| crystal | functional | interface energy [J m⁻²] |
|---|---|---|
| AlGaN2(0001) with an ErPt2 overlayer | ML-r2SCAN | 1.06 |